A fitted model's guesses for real and hypothetical materials.

ML-HSEsol gives O7 Pt2 Sc1 Sm1 (space group F-43m) a static permittivity of 15.
ML-r2SCANh gives Ba2 O6 Si1 Zr1 (space group Fm-3m) a static permittivity of 26.
ML-r2SCAN predicts that Cd1 Ge2 Ni1 O6 (space group C2/c) has a static permittivity of 9.
ML-r2SCAN+U and HSE06 gives Fe1 O13 Se3 Te3 (space group R3) a static permittivity of 14.
ML-r2SCAN predicts that Ga2 O5 Sr2 (space group Ima2) has a static permittivity of 14.
ML-r2SCANh predicts that Hg3 S8 W4 (space group Pnma) has a static permittivity of 12.
ML-r2SCAN predicts that Ca1 F2 (space group Imm2) has a static permittivity of 8.
ML-r2SCAN predicts that Mg1 S1 Se4 Zn4 (space group Pna21) has a static permittivity of 9.
ML-r2SCAN predicts that Al1 Cd2 Co1 O5 (space group P2/m) has a static permittivity of 15.
ML-r2SCAN and r2SCAN+rVV10 gives β-FeSO4 a static permittivity of 8.
ML-r2SCAN gives Ba3 O7 Zn4 (space group Ama2) a static permittivity of 15.
ML-r2SCAN0 predicts that Al4 Cd2 Cu6 O32 Ti9 (space group P4332) has a static permittivity of 23.
ML-PBE0 predicts that Mg8 O32 Tl1 Y15 (space group R-3m) has a static permittivity of 12.
ML-r2SCAN and HSE06 gives Gd2 Mo1 O6 (space group I-42m) a static permittivity of 13.
ML-r2SCAN and r2SCAN+rVV10 gives SrB3O3(OH)5·H2O (space group P-1) a static permittivity of 5.8.
ML-r2SCAN predicts that Ba1 Cu2 S4 Sn1 (space group P3121) has a static permittivity of 12.
ML-r2SCAN+U and HSE06 gives Cs4 F10 Fe1 Mg1 (space group P2/c) a static permittivity of 7.
ML-HSE06 predicts that O6 Pb2 Ti1 Zr1 (space group R3m) has a static permittivity of 122.
ML-r2SCAN predicts that Ag1 As1 O4 (space group C2/c) has a static permittivity of 7.
ML-r2SCAN and r2SCAN+rVV10 predicts that Ag2 Ge1 In2 S6 (space group P42mc) has a static permittivity of 9.
ML-r2SCAN+U, with HSE06's ε∞ gives Cu1 Gd1 La1 O6 Ti1 (space group P-1) a static permittivity of 36.
ML-r2SCAN and r2SCAN+rVV10 predicts that rhombohedral CsGeI3 has a static permittivity of 17.
ML-r2SCAN and r2SCAN+rVV10 predicts that As2 Cd1 F12 (space group P-1) has a static permittivity of 4.8.
ML-r2SCAN gives F4 Mg1 Rb1 Tl1 (space group I4mm) a static permittivity of 13.